Estimated by a model fitted to DFT

estimated r²SCAN+rVV10 gives cubic LaMg₂ (110)/bcc Cr (100) a work of separation of 2.15 J/m2. estimated r²SCAN+rVV10 gives orthorhombic SrZnO₂ (101)/tetragonal HgCdTe₂ (001) [zincblende (100)] a work of separation of 0.63 J/m2.